Machine-learning estimates, not calculations

surrogate HSE06 run on hexagonal GaN, 1NN complex of the Y_Ga substitutional defect with Y occupying one Ga site finished: neutral complex dissociation energy = -0.11 eV
ML-HSE06 run on zinc-blende CdTe (space group F-43m), Br occupying one Te site next to La at a site normally held by Cd finished: binding energy for Br_Te(+1) + La_Cd(+1) → Br_Te–La_Cd(+2) = -0.13 eV
ML-HSE06 run on wurtzite ZnO, Re on Zn's site next to interstitial Cl finished: binding energy in the neutral charge state = -0.03 eV
ML-predicted HSE06 run on beta-Ga2O3 (space group C2/m), Ti atom occupying a Ga site next to Y replacing a Ga atom finished: binding energy when E_F lies at the host's own trapped hole's level = 0.14 eV
ML-HSE06 run on sphalerite ZnSe, F_Se-Si_Se complex finished: binding energy (positive if they attract) (F_Se(+1) + Si_Se(0) → F_Se–Si_Se(+1)) = 0.39 eV
ML-HSE06 run on InGaZnO4 (space group P2/m), W_Zn-Cr_i pair, an ordered alloy finished: pair binding energy for a Fermi level at the valence band's top = -2.74 eV
ML-HSE06 run on wurtzite BeO, H interstitial beside Zr on the Be site finished: binding energy (positive if they attract) (Fermi level at mid-gap) = 2.16 eV
ML-estimated HSE06 run on rhombohedral LaAlO3 (space group R-3c), Li on La's site next to interstitial O finished: binding energy (positive if they attract) (between neutral defects) = 1.86 eV
surrogate HSE06 run on alpha-quartz SiO2, Be_Si-Ca_Si complex finished: binding energy for Be_Si(+1) + Ca_Si(+1) → Be_Si–Ca_Si(+2) = 2.9 eV
estimated HSE06 run on HfSiO4 (space group I41/amd), Ni interstitial in the first coordination shell of Y on the Si sublattice finished: binding energy of the pair in charge state -3 = -0.22 eV
ML-predicted HSE06 run on zinc-blende GaAs, Al on Ga's site next to As on Ga's site finished: charge-conserving binding energy for Al_Ga(0) + As_Ga(+2) → Al_Ga–As_Ga(+2) = -0.01 eV
ML-HSE06 run on zinc-blende ZnS (space group F-43m), complex of substitutional cadmium on the zinc sublattice and chlorine on the sulfur site finished: neutral complex dissociation energy = 0.16 eV